1. Zn<sub>2</sub>GeIrAu<sub>3</sub> (Pmmm, orthorhombic): ML-r²SCAN B<sub>0</sub> 141 GPa
2. Hf<sub>3</sub>Ga (Pm-3m, cubic): ML-r²SCAN formation energy from the elements -0.26 eV/atom
3. Ni(111) on Y2SiO5(−111) (X2 oxyorthosilicate structure): ML-r²SCAN+rVV10 with HSE06 band edges n-type Schottky barrier height 3.06 eV
4. Sm<sub>2</sub>InTe (Cmcm, orthorhombic), neutral In-site vacancy (V<sub>In</sub>), In-rich: ML-r²SCAN formation energy 2.54 eV
5. Rb<sub>7</sub>La<sub>7</sub>In<sub>2</sub>Si<sub>7</sub>Se<sub>33</sub> (P2<sub>1</sub>, monoclinic): ML-r²SCAN and r²SCAN+rVV10 static dielectric constant 10.8
6. Ac<sub>2</sub>OCl<sub>8</sub> (C2/m, monoclinic): ML-r²SCAN+rVV10 conduction-band effective mass 4.1 m0
7. Y<sub>2</sub>BeAl<sub>2</sub>O<sub>7</sub> (P-42<sub>1</sub>m, tetragonal), Mg on the Y site (Mg<sub>Y</sub>): ML-r²SCAN with HSE06 band edges (remark: further charges may be stable) (0/-) thermodynamic transition level above the valence band edge 1.61 eV
8. amorphous Sc66Co24Mg10 oxynitride with 6% N: ML-r²SCAN+rVV10 (remark: a learned potential made the glass) density 4.12 g cm⁻³
9. MnNiRuZn (F-43m): ML-r²SCAN free-carrier plasma frequency 3.60 eV
10. Ca6Sb3As (P21/c): ML-r²SCAN+rVV10 directionally averaged lattice thermal conductivity κ<sub>l</sub> at room temperature for a monoisotopic composition (Peierls–Boltzmann equation, r2SCAN) 0.88 W/(m K)
11. Zr4Co2SiS10 (Cm), (100) surface: ML-r²SCAN+rVV10 ionisation energy 5.21 eV
12. amorphous Ta64Hf28Cu8 oxide: ML-r²SCAN with HSE06's shift (remark: a learned potential made the glass; this method failed a lab check) predicted band gap energy by the Tauc method 4.57 eV
13. glassy Si-In-Sn-O (cation ratio Si:In:Sn = 42:37:21): ML-r²SCAN+rVV10 (remark: a learned potential made the glass) ΔE<sub>form</sub> -2.26 eV/atom
14. Y2Ti2O5S2 (I4/mmm): ML-r²SCAN effective mass of a hole (m*<sub>h</sub>) 0.82 m0
15. Ba<sub>4</sub>V<sub>2</sub>Ru<sub>2</sub>WO<sub>17</sub> (R3m, rhombohedral): ML-r²SCAN conduction-band effective mass 7.0 m0
16. La<sub>4</sub>LuPb<sub>3</sub>Ge (C2/m, monoclinic), (1 0 0) facet: ML-r²SCAN WF 3.15 eV
17. Mo<sub>2</sub>Ga<sub>2</sub>N (P6<sub>3</sub>/mmc, hexagonal): ML-r²SCAN room-temperature resistivity 34.0 μΩ·cm
18. In0.0625Al0.9375N/Mg0.375Cd0.25Zn0.375O on GaN(0001): ML-HSE06+SOC (remark: this method failed a lab check) VBO (In<sub>0.0625</sub>Al<sub>0.9375</sub>N relative to Mg<sub>0.375</sub>Cd<sub>0.25</sub>Zn<sub>0.375</sub>O) -0.35 eV
19. AgMg<sub>2</sub>BS<sub>4</sub> (P6<sub>3</sub>/mmc, hexagonal), temperature: 300: ML-r²SCAN+rVV10 directionally averaged lattice thermal conductivity κ<sub>l</sub> at room temperature for a monoisotopic composition (Peierls–Boltzmann equation, r2SCAN) 1.90 W/(m K)
20. interface of Al<sub>0.9375</sub>Ga<sub>0.0625</sub>As<sub>0.8125</sub>P<sub>0.1875</sub> with AlGaAs (Al content 68.75%) on a (110) GaAs substrate: ML-HSE06+SOC (remark: this method failed a lab check) CBO (Al<sub>0.6875</sub>Ga<sub>0.3125</sub>As relative to Al<sub>0.9375</sub>Ga<sub>0.0625</sub>As<sub>0.8125</sub>P<sub>0.1875</sub>) 0.19 eV
21. amorphous SiO2/HfO2 with an oxide layer of 50% Sc and 50% Ta, at 10.9×10¹⁴ cations/cm²: ML-r²SCAN (remark: a learned potential made the glass; this method failed a lab check; the HfO2 is largely crystalline) threshold-voltage change (ΔV<sub>TH</sub>) -0.094 V
22. K<sub>2</sub>CeScS<sub>4</sub> (C2, monoclinic), (1 1 -1) facet: ML-r²SCAN+rVV10 specific surface energy 0.57 J m-2
23. C12H11CdN5O6 (P-1): ML-r²SCAN and r²SCAN+rVV10 static dielectric constant 4.63
24. ZrZn (P4/nmm): ML-r²SCAN, quasi-harmonic to first order r2SCAN-calculated average linear thermal expansivity at room temperature 11.0 10⁻⁶/K